Estimates, from a fitted model

# ML-estimated forbidden gap [electron volts]
Sm0.4Y0.6BiS3, 1.03
KYSiS4, 3.63
Cs₂AgBr₂Cl, 3.82
InTe₀.₉₇Se₀.₀₃, 0.40
Al0.04Sc1.96O3, 6.16
La₀.₀₃S₂Mo₀.₉₇, 1.79
Ag2CeGeSe4, 1.51
Na₃Nb₂BiO₈, 3.32
CaLu₂PdO₅, 2.35
Li₂SiSrS₄, 4.34
K₆Zr₂S₆O, 3.12
C0.8N0.2, 3.22
Dy(GaS₂)₃, 2.77
Li₂CaNb₂O₇, 3.63
Rb₂MgSn₃S₈, 2.45
GeBiTe₃, 0.15
K₂Mo(Br₂O₇)₂, 3.33
Fe3P2H2O9, 3.47
In₁.₉₅Mg₀.₉₆Co₀.₀₄Ge₀.₃₇Si₀.₆₄O₄, 2.70
Tl4Hg3Bi2In8S20, 1.86
MgGeAs2, 1.49
GaP2C9O9, 4.23
NiMo2WO9, 1.88
Hg₀.₉₅Cd₀.₀₅Te, 0.16